ML-DFT-r2SCAN gives ZrFe₂Cu(023) (Cmcm) a workfunction of 4.04 eV.